These calculated values have been blurred a little, so none is exact

Within approximate HSE06, Mg occupying one C site paired with Sn on the C sublattice at nearest-neighbour distance in diamond is found to have a location of ε(-1/-2) above the valence band edge of 6.1 eV.

N on O's site next to a vacancy of O in corundum (Al2O3) was studied in approximate HSE06, where its binding energy of the +1 complex equals 1.62 eV.